{"compound": "Na3Zr2Mn4Cu3As12", "space_group": "C2/m", "method": "ML-HSE06", "estimated band gap [eV]": 0.00}
{"compound": "non-crystalline 92MgO–8HfO2 (mol%)", "method": "ML-r2SCAN with HSE06's shift", "remark": "a learned potential made the glass; this method failed a lab check", "estimated optical band gap (Tauc) [eV]": 4.56}
{"compound": "ZrIr3/InGaP2(001) contact", "method": "ML-r2SCAN", "interface energy [J m⁻²]": 0.12}
{"compound": "Nd3InO6", "space_group": "Cmc21, no. 36", "system": "T/K = 300", "method": "ML-r2SCAN", "lattice thermal conductivity without isotope scattering [W m⁻¹ K⁻¹]": 4.1}